A machine-learned model estimated all of the following values to approximate the stated functional; they are not calculations or measurements. Some random noise has been added.

The table lists the ML-predicted r2SCAN meta-GGA interfacial dopant segregation energy for Be on the Si sublattice at an interface site in the amorphous ZrN0.19O1.71/SiGe3(001) stack (remark: an idealized interface; a learned potential made the glass) as -1.1 eV.
Result for the In(101)/zircon-structured ScPO4(100) interface with an amount of S equivalent to 1.15 ML (remark: not checked against measurements), ML-predicted r2SCAN meta-GGA level, relaxed film-substrate work of separation: 0.1 J m⁻².
Within the ML-predicted HSE06 hybrid DFT approximation, the interstitial binding energy (relative to the existing neutral cluster and a distant neutral interstitial, positive if bound) for the S interstitial held at a dopant-vacancy complex of composition C2V in Si-I takes the value 4.7 eV.
Estimated trapping energy (energy released when the neutral cluster binds one more neutral interstitial) for an extra Pt atom between lattice sites added to a vacant site bordered by four Mg in substitutional positions in diamond cubic Si (ML-predicted HSE06 hybrid DFT): 2.26 eV.
The table lists the ML-predicted r2SCAN meta-GGA segregation energy (best interface site versus semiconductor bulk, negative values favour pile-up) for a single As atom replacing Si at the interface between ZrGe and Si(001) (remark: an idealized interface) as -1.5 eV.
Estimated pairing energy (positive if bound) for neutral pair from neutral constituents for Nb in an interstitial position adjacent to Co in an interstitial position in Si (elemental silicon) (ML-predicted HSE06 hybrid DFT): 1.72 eV.
The segregation energy obtained with ML-predicted r2SCAN meta-GGA for one Be atom in place of a host Si atom at the interface of Si(001) with an overlayer of Ca5Ge3 (remark: an idealized interface) is about -1.5 eV.
Here the E_b (neutral defects, isolated defects minus complex) for the scandium–beryllium complex (Sc_i–Be_Si) in Si is given by ML-predicted HSE06 hybrid DFT as 2.4 eV.
